# A fitted model's guesses for known or invented materials (not simulated directly)

ML-HSE06 run on Sr3(YF4)F5 (P21/c, no. 14) finished: predicted band gap = 9.23 eV
ML-r2SCAN+U run on CeZr4O10 (I4/mmm, no. 139) finished: E_f = -3.73 eV per atom
ML-r2SCAN run on GeMoSe4 (P-3m1, no. 164), (01-11) facet finished: work function φ = 5.21 eV
ML-HSE06+SOC run on In0.125Al0.875N/Al0.75Ga0.25N heterojunction, (0001) orientation, at the in-plane lattice constant of GaN (remark: this method failed a lab check) finished: CBO (second layer relative to the first layer) = 0.29 eV